{"compound": "ruthenium rhodium beryllium germanide RuRh₃Be₁₆Ge₄", "space_group": "P3̄m1, #164", "method": "ML-DFT (r2SCAN)", "enthalpy of formation [eV atom⁻¹]": -0.29}
{"compound": "CoSi3NiGe9C3O9", "space_group": "Imm2", "method": "ML-r2SCAN+U", "bulk modulus B [GPa]": 76}
{"compound": "titanium platinum carbide Ti₄PtC₃", "space_group": "P6₃/mmc, #194", "method": "ML-DFT (r2SCAN)", "intrinsic resistivity at 300 K [μΩ cm]": 38.4}
{"compound": "MgS₁₋ₓTeₓ (x = 0.6875)/In₀.₆₈₇₅Ga₀.₃₁₂₅P₀.₅Sb₀.₅ interface, strained to CdSe₀.₆₈₇₅Te₀.₃₁₂₅ (001)", "method": "ML-HSE06 + spin-orbit coupling", "remark": "this method failed a lab check", "valence band offset ΔEv (positive if lower in In₀.₆₈₇₅Ga₀.₃₁₂₅P₀.₅Sb₀.₅) [eV]": -1.16}
{"compound": "zinc nickel oxide ZnNi₄O₅", "space_group": "C2/m, #12", "method": "ML-r2SCAN+U", "predicted band-gap energy [eV]": 2.96}
{"compound": "Sc₁₅SiAs₁₂S₅", "space_group": "Pmmn, #59", "method": "ML-r2SCAN+rVV10", "ωp [eV]": 2.40}
{"compound": "K₈Ba₅Ti₅C₂₀N₄₀", "space_group": "P1, #1", "method": "ML-DFT (r2SCAN)", "modulus of elasticity in shear [GPa]": 14.2}
{"compound": "Sc₁₂N₆Sb", "space_group": "Im3̄, #204", "method": "ML-DFT (r2SCAN)", "bulk modulus B [GPa]": 115}
{"compound": "SrTiO3/LaAl0.5Sc0.5O3 on KTaO3(001)", "method": "an ML model of a dielectric-dependent hybrid + spin-orbit coupling", "remark": "this method failed a lab check", "valence band offset ΔEv (positive if lower in LaAl₀.₅Sc₀.₅O₃) [eV]": 0.34}
{"compound": "hexagonal SrCuAs(101̄0)/Mn5Si3-type Y₅Si₃(101̄0) junction", "method": "ML-r2SCAN+rVV10", "remark": "this method failed a lab check", "work of separation [J m⁻²]": 1.87}
{"compound": "BaSrAs2", "space_group": "P-62m", "system": "As on Sr's site, in the growth that favours it most", "method": "ML-r2SCAN+rVV10 with HSE06 band edges", "remark": "further charges may be stable", "defect formation energy with EF halfway between the VBM and CBM [eV]": 2.04}
{"compound": "RaBS3", "space_group": "P1", "method": "ML-DFT (r2SCAN)", "enthalpy of formation [eV atom⁻¹]": -1.28}
{"compound": "Zr3LaNi8", "space_group": "R3m", "system": "(0001) surface", "method": "ML-DFT (r2SCAN)", "γ_surf [J m⁻²]": 1.65}
{"compound": "scandium palladium hydride Sc₃PdH₄", "space_group": "P4/mmm, #123", "system": "(001) surface plane", "method": "an ML model of the study of adsorption in HSE06+D4 (starting from r2SCAN's structures)", "HSE06-D4 Ead of H [eV]": -0.51}
{"compound": "GaAs₁₋ₓSbₓ (x = 0.8125)/InAs₁₋ₓPₓ (x = 0.375) interface, strained to In₀.₆₂₅Al₀.₃₇₅As (001)", "method": "ML-HSE06 + spin-orbit coupling", "remark": "this method failed a lab check", "valence band offset ΔEv (positive if lower in InAs₀.₆₂₅P₀.₃₇₅) [eV]": 0.70}
{"compound": "lanthanum zinc carbide La₃ZnC₂", "space_group": "P6₃/mmc, #194", "method": "ML-DFT (r2SCAN)", "enthalpy of formation [eV atom⁻¹]": -0.15}